GaN covered by amorphous Mg0.3Ba0.7O by ML-r2SCAN with hybrid band edges (remark: a learned potential made the glass; this method failed a lab check) => electron barrier height 1.07 eV
BaCaAgF7 [P21/c] by ML-DFT (r2SCAN) => m_h* 21.6 m₀
In2BiTe [I4_1/amd] by ML-DFT (r2SCAN) => electron-phonon resistivity at 300 K 24.2 μΩ cm
AlGeAsO6 [P4_2nm], H_i by an ML model of the study of a defect (r2SCAN, against HSE06's band edges) (remark: further charges may be stable) => ΔE_f of the defect at midgap under optimal growth conditions for its formation 0.70 eV
tetragonal BaTe2(112)/orthorhombic Sr2Nb2O7(010) heterostructure by ML-r2SCAN+rVV10 with HSE06 band edges => band offset VBM(BaTe2) − VBM(Sr2Nb2O7) 3.71 eV
Er6Mg7Sb2Au3N5 [R-3m] by ML-DFT (r2SCAN) => Drude plasma frequency 2.87 eV
hexagonal WC(11-20) with an orthorhombic InBr(010) overlayer by ML-r2SCAN+rVV10 (remark: this method failed a lab check) => separation work 1.52 J/m^2
TiReC2(10-11) surface [P6_3/mmc] by ML-DFT (r2SCAN) => vacuum work function 4.14 eV
Mg2Au/CdS(0001) Schottky contact by ML-DFT (r2SCAN) => interface energy per unit area -0.65 J/m^2
Na3AgSn2O6 [C2/m] by ML-DFT (r2SCAN) => estimated band-gap energy 1.35 eV
Al2SeS [P3m1], Ti_Al, under the most favorable growth conditions for the defect by ML-r2SCAN+rVV10 with HSE06 band edges (remark: further charges may be stable) => E_form (E_F at midgap) 1.65 eV
amorphous La50Al35Se15 oxide by an ML model of a learned potential => ρ 4.95 g/cc
KNaSi10BiO23 [P3] by ML-r2SCAN+rVV10 => electron effective mass 4.2 m₀
TlPaO3 [Pm-3m] by ML-DFT (r2SCAN) => G 64 GPa
β-zirconium nitride bromide, Ni_Zr by ML-r2SCAN+rVV10 with HSE06 band edges (remark: further charges may be stable) => transition level ε(0/+) measured from the VBM 0.37 eV
PdCoO2/InGaP2(110) Schottky contact by ML-DFT (r2SCAN) => interface energy per unit area -1.81 J/m^2